Estimated by a model fitted to DFT

According to ML-predicted r²SCAN+rVV10, an orthorhombic BiInO3(110)/tetragonal Cs2HgO2(110) stack has an interfacial work of separation of 0.67 J/m2.